This document contains no calculations or measurements, only machine-learned estimates of what each named method would give. Some random noise has been added.

The ML-r²SCAN+rVV10 functional places the relaxed work of separation (cost per unit area of detaching the film, with the impurity on the more favourable face) for the interface between Sn(100) and Al2O3(0001) (corundum structure) containing 13.6 atoms of fluorine per square nanometre (remark: this method failed a lab check: a work of adhesion's change between two substrates) at 1.52 J/m2.
ML-DFT (r2SCAN) film-substrate work of separation (including relaxation, with the impurity remaining on the surface where it is more stable) for the Ni(001)-on-TaN(001) (rock salt structure) interface carrying hydrogen impurities at 2.1e14 cm⁻² (remark: not checked against measurements): about 3.1 J/m2.
Within ML-hybrid DFT (HSE06), the Eb for neutral pair from neutral constituents (positive if bound) for Fe on Si's site next to Mg on Ge's site in zinc-blende SiGe (F-43m, an ordered alloy) comes to 1.2 eV.
Evaluating the segregation energy for manganese at an interstitial site located at the Ge(110)/NbSi2 boundary (remark: an idealized interface) with ML-DFT (r2SCAN) gives -3.25 eV.
ML-hybrid DFT (HSE06) pairing energy (energy released on pairing) for neutral pair from neutral constituents for Fe on Hf's site next to interstitial Ag in monoclinic HfO2 (P21/c): 5.2 eV.
In the case of Pb(111) deposited over an amount of oxygen equivalent to 0.57 ML on MgF2(110) (rutile type) (remark: this method failed a lab check: a work of adhesion's change between two substrates), the film-substrate work of separation (including relaxation, with the impurity remaining on the surface where it is more stable) from ML-r²SCAN+rVV10 is 0.65 J/m2.
[ML-DFT (r2SCAN)] The relaxed film-substrate work of separation for NiAl(110) on WSi2(001) (molybdenum disilicide type) with 3.6e14 fluorine atoms per square centimetre where the two meet (remark: not checked against measurements) is about 0.9 J/m2.
If you need the pairing energy (neutral defects, energy cost of separating the pair) for the (Bi_O–Znᵢ) defect complex in ZrSiO₄ (I4₁/amd), ML-hybrid DFT (HSE06) gives 2.79 eV.
[ML-hybrid DFT (HSE06)] The total binding energy (energy released on assembling the neutral cluster from isolated neutral defects) for the dopant-decorated vacancy CAs3V in silicon is 6.17 eV.
The ML-hybrid DFT (HSE06) result for the binding energy (positive means attraction) for neutral defects of a pair made of a substitutional silver impurity at the molybdenum site and a substitutional antimony impurity at the molybdenum site in molybdenite (MoS₂) (P6₃/mmc, No. 194) is 0.3 eV.
Evaluating the binding energy (neutral pair from neutral constituents, positive = bound) for La on Si's site next to Y on Ge's site in zinc-blende SiGe (F-43m, an ordered alloy) with ML-hybrid DFT (HSE06) gives 2.43 eV.
Applied to a Pt–Li defect pair (Pt_i–Li_i) in cubic Y2O3, ML-hybrid DFT (HSE06) gives the binding energy (neutral defects, > 0 is attractive) as about 1.4 eV.
In ML-hybrid DFT (HSE06), the complex binding energy (energy released on pairing) for neutral defects associated with the complex formed by an oxygen-site vacancy and tellurium substituting for oxygen in monoclinic HfO2 (P21/c) is about 1.2 eV.
The value we adopt for the ML-DFT (r2SCAN) dopant segregation energy (best interface site relative to the semiconductor interior, negative if the interface is preferred) of substitutional selenium on the Si site at the boundary between Si(110) and a film of Mo (remark: an idealized interface) is -2.6 eV.
When Ti on a lattice site complexed with vanadium in an interstitial position in α-Ge is treated with ML-hybrid DFT (HSE06), the complex binding energy (neutral defects, energy released on pairing) is 1.5 eV.
With ML-hybrid DFT (HSE06), the binding energy E_b for neutral defects (positive = bound) for a substitutional Ru impurity at the In site adjacent to the Al interstitial (Ru_In–Alᵢ) in CuAu-type InGaAs₂ (alloy with ordered site occupancy) is 1.44 eV.
